Estimated by a model fitted to DFT

We ran surrogate r2SCAN+rVV10 on Fm-3m ErSb(100) on F-43m AlAs(110) (remark: this method failed a lab check: work of separation) and found that its work of separation per unit area is 0.69 J/m². When Pd(110) deposited on Ag₅SbS₄(010) is calculated with surrogate r2SCAN+rVV10 (remark: this method failed a lab check: work of separation), the work of separation per unit area is 2.79 J/m². When Nb₆C₅(111̄) deposited on NaN₃(011̄2) is calculated with surrogate r2SCAN+rVV10 (remark: this method failed a lab check: work of separation), the work of separation per unit area is 1.2 J/m². When R-3m HgIn(10-14) on P6/mmm YB2(10-11) is calculated with surrogate r2SCAN+rVV10, the work of separation per unit area is 1.83 J/m². We ran surrogate r2SCAN+rVV10 on Pd(111) on Al-ended Ti3AlC2(0001) (312 MAX structure) (remark: this method has passed no lab check, and failed one on pairs that react) and found that its interface separation energy is 4.67 J/m². We ran surrogate r2SCAN+rVV10 on V₃B₄(001) deposited on LaB₆(111) and found that its work of separation per unit area is 2.99 J/m². We ran surrogate r2SCAN+rVV10 on B₁₃C₂(011̄5) deposited on Ru(0001) and found that its work of separation per unit area is 4.37 J/m². When BaSb₂O₆(101̄2) deposited on BiO₂(100) is calculated with surrogate r2SCAN+rVV10, the work of separation per unit area is 1.15 J/m². When Pnma Fe3C(010) on P-3m1 MgO2H2(0001) is calculated with surrogate r2SCAN+rVV10 (remark: this method failed a lab check: work of separation), the work of separation per unit area is 0.49 J/m². When SiO₂(001) [P4₁2₁2] deposited on K₂PtS₂(001) is calculated with surrogate r2SCAN+rVV10, the work of separation per unit area is 0.48 J/m². When Pnma Cs2S(100) on R-3 ZnSnF6(01-12) is calculated with surrogate r2SCAN+rVV10, the work of separation per unit area is 0.66 J/m². When P63/mmc Ti3AlC2(0001) on P6/mmm NbAu2(10-10) is calculated with surrogate r2SCAN+rVV10, the work of separation per unit area is 4.12 J/m². We ran surrogate r2SCAN+rVV10 on I4/mmm NbGa3(001) on Fm-3m Pd(111) and found that its work of separation per unit area is 3.89 J/m². When SmRh(111) deposited on MnTiO₃(0001) is calculated with surrogate r2SCAN+rVV10 (remark: this method failed a lab check: work of separation), the work of separation per unit area is 2.72 J/m². We ran surrogate r2SCAN+rVV10 on GeAsSe(001) deposited on Ba₂ZrS₄(001) and found that its work of separation per unit area is 0.32 J/m². When monoclinic MoO₂(010) deposited on Ag₂SiS₃(001) is calculated with surrogate r2SCAN+rVV10 (remark: this method failed a lab check: work of separation), the work of separation per unit area is 0.42 J/m².